Estimates, from a fitted model

# ML-estimated ΔH_f [eV/atom]; ML-estimated polycrystalline Young's modulus [gigapascals]; ML-estimated heat conductivity [W/(cm K)]; ML-estimated highest phonon frequency [cm⁻¹]
I2O9P2TeY2: -2.5 62 0.0191 1129
tantalum iron bromide Ta2Fe3Br19: -0.9 18.1 0.0098 309
Al2V2GeBi2O13: -2.3 117 0.0182 995
ScAl4V21 intermetallic: -0.15 147 0.081 384
Fm-3m Nb2AlIn: -0.23 175 0.211 334
Cs2TeHBrCl6: -1.2 14.3 0.00334 822
sodium copper molybdenum oxide Na2Cu2MoO6: -1.6 73 0.0229 877
MnBr0.08Cl1.92: -1.6 29.5 0.0215 286